Estimates, from a fitted model

For each compound: ML-estimated lattice constant [Å]; ML-estimated temperature of fusion [K]; ML-estimated bulk modulus [GPa]
ZnInLaO$_{4}$ (space group No. 166) | 3.706, 1947, 141
cubic perovskite ZnCsF$_{3}$ | 4.313, 1045, 67
C2CoLi (space group Pm-3m) | 3.500, 1302, 123
LaHfZrNbV (space group Im-3m) | 4.161, 1505, 78
CaLi$_{2}$O$_{4}$Ti (space group No. 225) | 5.457, 1745, 102
NbO$_{1.52}$Te$_{0.48}$ (space group No. 194) | 4.055, 1671, 86
Rh$_{3}$Al (space group No. 82) | 4.074, 1825, 221
PtAu2 (space group I4/mcm) | 4.094, 1473, 209
CuEuPO$_{4}$ (space group No. 142) | 8.41, 1370, 76
LaNiCd (space group P-62m) | 7.58, 1106, 62
Sr$_{2.97}$Ca$_{0.03}$InB$_{3}$O$_{9}$ (space group No. 148) | 10.06, 1770, 91
NaSrP (space group P-62m) | 7.94, 1459, 41.6
Ba$_{1.65}$Ca$_{0.35}$SnO$_{4}$ (space group No. 139) | 4.362, 2026, 123
RbBa2Nb3O10 (space group P4/mmm) | 3.999, 1713, 90
Cu$_{3}$NaBa$_{3}$B$_{3}$O$_{9}$F$_{4}$ (space group No. 160) | 7.66, 1306, 74
La$_{5}$Mn$_{4}$O$_{15}$ (space group No. 165) | 5.889, 1987, 147
PtCaF$_{3}$ (space group No. 221) | 4.566, 1270, 94
CuSr$_{2}$Ge$_{2}$O$_{7}$ (space group No. 113) | 8.04, 1682, 87
Li$_{0.1}$Ni$_{0.9}$O (space group No. 225) | 4.887, 1962, 180
Mn1.6Pt1.4Sn (space group P63/mmc) | 6.148, 1453, 121
Sr8Sn11.41Bi27Ge7.59 (space group Pm-3n) | 8.09, 672, 44.2
Cu2ScO3Cl (space group P4/nmm) | 5.028, 1467, 70
NdP$_{2}$Pt$_{2}$ (space group No. 154) | 4.221, 1808, 153
GdRh3 (space group Pm-3m) | 4.009, 1833, 156